Surrogate-model predictions

Calculations on SrSb2O6(10-11) with a TiO2(101) [P4_2/mnm] overlayer with surrogate r2SCAN+rVV10 yield a separation work of 1.27 J/m². With surrogate r2SCAN+rVV10, we obtain for Fe4N(100) with a CoAl(110) overlayer a separation work of 4.77 J/m². Calculations on Fm-3m LaS(100) on I4/mmm MoSi2(001) with surrogate r2SCAN+rVV10 yield a separation work of 1.96 J/m². Calculations on R-3m KSmS2(10-14) on F-43m CuI(110) with surrogate r2SCAN+rVV10 yield a separation work of 0.58 J/m².